Crystal & Symmetry & Case & Functional & Defect formation energy [eV] \\
\hline
Li$_{4}$MgHf$_{3}$N$_{6}$ (lithium magnesium hafnium nitride) & Cm & neutral missing N atom (VN), N-rich & ML-r2SCAN & 4.54 \\
intermetallic Cu$_{2}$ZrSn & P6$_{3}$/mmc & neutral missing Cu atom (VCu), Cu-rich & ML-r2SCAN & 0.26 \\
Ga7AlSb8 & F-43m & neutral Al vacancy, Al-rich & ML-r²SCAN+rVV10 & 2.35 \\
La$_{6}$TaBr$_{8}$ (lanthanum tantalum bromide) & C2/c & neutral missing Br atom (VBr), Br-rich & ML-r²SCAN+rVV10 & 3.81 \\
Gd$_{2}$Cd$_{2}$Ag$_{4}$Ge$_{2}$Te$_{11}$ & Pmn2$_{1}$ & neutral missing Ag atom (VAg), Ag-rich & ML-r2SCAN & 0.46 \\
Li$_{3}$Cu$_{2}$O$_{4}$ (lithium copper oxide) & C2/m & neutral missing O atom (VO), O-rich & ML-r2SCAN & 1.96 \\
BeAlAsTe & P6$_{3}$mc & neutral missing Al atom (VAl), Al-rich & ML-r2SCAN & 4.02 \\
NASICON-type LiZr$_{2}$(PO$_{4}$)$_{3}$ & R$\bar{3}$c & neutral missing Zr atom (VZr), Zr-rich & ML-r2SCAN & 16.49 \\
intermetallic Ti$_{8}$RhBi$_{2}$ & C2/m & neutral missing Rh atom (VRh), Rh-rich & ML-r2SCAN & 3.49 \\
Cu2HgCaTe3O & Cm & neutral Cu vacancy, Cu-rich & ML-r²SCAN+rVV10 & 0.72 \\
Sr$_{7}$Hg$_{2}$Sb$_{2}$Te$_{6}$ & P$\bar{3}$m1 & neutral missing Te atom (VTe), Te-rich & ML-r²SCAN+rVV10 & 3.68 \\
Sc$_{3}$GeC$_{4}$ & Immm & neutral missing C atom (VC), C-rich & ML-r2SCAN & 0.68 \\
HfGe & Pnma & neutral Hf vacancy, Hf-rich & ML-r2SCAN & 2.64 \\
Mn$_{2}$B (manganese boride) & P$\bar{3}$1m & neutral missing B atom (VB), B-rich & ML-r2SCAN & 1.81 \\
Ru$_{2}$IrO$_{6}$ (ruthenium iridium oxide) & C2/m & neutral missing O atom (VO), O-rich & ML-r2SCAN & 3.56 \\
Nd$_{2}$ZnPtO$_{6}$ (neodymium zinc platinum oxide) & P2$_{1}$/c & neutral missing Pt atom (VPt), Pt-rich & ML-r2SCAN & 5.23 \\